Surrogate-model predictions for materials that may not exist (not calculations)

Compound & Space group & System & Theory & Remark & Formation energy with Fermi level in mid gap [eV] \\
\hline
InGaTe3 & Cc & F on Te's site, in the growth that favours it most & ML-r2SCAN+rVV10 with HSE06 band edges & further charges may be stable & 1.2 \\